crystal	symmetry	system	theory	remark	result
Cu6Zn3As4S12	R3	Ge on As's site, in the growth that favours it most	ML-r2SCAN with HSE06 band edges	further charges may be stable	defect formation energy E^f for a mid-gap Fermi level 0.3 eV
C₉H₁₃VO₂S	P2₁	-	ML-r2SCAN+rVV10	-	mh 11 m_e
ScRe₂ contact on 3C-SiC (100)	-	-	ML-r²SCAN	-	interfacial energy 1.7 J/m2
Ba(110) on YF3(010) (β-YF3 structure)	-	-	ML-r2SCAN+rVV10 with HSE06 band edges	-	n-SBH 2.0 eV
amorphous Si77Ta18Y5 oxide	-	-	ML-HSE06	a learned potential made the glass	estimated bandgap with tail states 5.3 eV
ScOBr	Pmmn	-	ML-HSE06, on the structure from r2SCAN	-	HSE06 electronic dielectric constant 3.6
amorphous Si73Zr15Al12 oxide	-	-	ML-r2SCAN+rVV10	a learned potential made the glass	tensile modulus 70 GPa
a-HfSiO₄–Ba₃Al interface, with 7 interfacial O atoms per nm²	-	-	ML-r²SCAN	a learned potential made the glass	unrelaxed work of separation 2.4 J/m2
Y₉Cu₁₀Si₃Ag₆	P1̄	-	ML-r²SCAN	-	bulk modulus B0 88 GPa
Cs2YReN4	Pmn21	-	ML-r²SCAN	-	r2SCAN high-frequency relative permittivity 4.6
LiTa₃O₈	Pmma	-	ML-r²SCAN	-	low-frequency dielectric constant 46
GdY₂VBi₂O₁₀	P4/mmm	-	ML-HSE06, on the structure from r2SCAN	-	HSE06 electronic dielectric constant 4.6
MgSiAs₂ (110) [I4̄2d] grown on Ag₃PS₄ (010) [Pmn2₁]	-	-	ML-r2SCAN+rVV10 with HSE06 band edges	-	valence band offset of MgSiAs₂ with respect to Ag₃PS₄ 0.7 eV
Sr₃Si₄As₆	P2₁/m	-	ML-HSE06	-	estimated E_gap 1.0 eV
a-Ti₈₆H₁₄ (mass density 2.096 g cm⁻³)	-	-	ML-r2SCAN+rVV10	a learned potential made the glass	tensile modulus 95 GPa
Ba₂AgP₃	Fmmm	-	ML-r2SCAN+rVV10	-	estimated E_gap 0.0 eV